Surrogate-model predictions

We ran ML-estimated r2SCAN+rVV10 on SbI3(01-12) (R-3) on CaTiO3(001) (Pnma) and found that its separation work is 0.39 J m-2.
When NbIr(101) (P4/mmm) on NbAs(001) (I41md) is calculated with ML-estimated r2SCAN+rVV10, the separation work is 4.61 J m-2.